Calculated results with some random noise added

crystal  symmetry  case  method  remark  result
monoclinic ZrO2  -  first-neighbour pair formed by the Mg_Zr substitutional defect and Sc substituting for Zr  approximate HSE06  -  transition level above valence band (-1/-3) 1.33 eV
polar orthorhombic HfO2  -  interstitial H next to one Sc atom in place of a host Hf atom  approximate HSE06  -  transition level above valence band (0/-2) 4.77 eV
beta-Ga2O3  -  nearest-neighbor pair of a V_O vacancy and a zinc atom occupying a gallium site  approximate HSE06  -  (+1/-1) level measured from the valence band maximum 2.79 eV
quartz-type GeO2  -  complex of Si at a site normally held by Ge and N at a site normally held by O at nearest-neighbour separation  approximate HSE06  -  0/-1 charge-state transition energy above the VBM 3.96 eV
zinc-blende ZnS  -  nearest-neighbor pair of a H_i interstitial and a V_S vacancy  approximate HSE06  -  transition level for +1/-1 relative to the VBM 2.7 eV
low quartz (SiO2)  -  nearest-neighbour configuration of a single Cu interstitial and C on the O sublattice  approximate HSE06  C_O–Cu_i(+3) may not be converged; the host may rearrange around C_O–Cu_i(+3)  (+3/+2) level measured from the valence band maximum 0.74 eV
bixbyite In2O3  Ia-3  carbon in place of one oxygen atom paired with a vacancy on the oxygen site  approximate HSE06  C_O–v_O(+6) may not be converged; the host may rearrange around C_O–v_O(+4)  +6/+4 charge-state transition energy above the VBM 1.81 eV
4H-SiC  -  As_Si-As_Si pair  approximate HSE06  a level of As_Si–As_Si(0) may be missing  transition level above valence band (+2/0) 2.98 eV